Estimates from a network trained on simulations for materials that may not exist (not simulated directly):

According to ML-LDA, CN$_2$O$_2$Yb$_2$ (C2) (remark: without LO-TO splitting) has a highest optical phonon frequency at Γ of 2259 cm-1. According to ML-r2SCAN, LaTiO3Cl (C2/m) (remark: without LO-TO splitting) has a highest optical phonon frequency at Γ of 763 cm-1.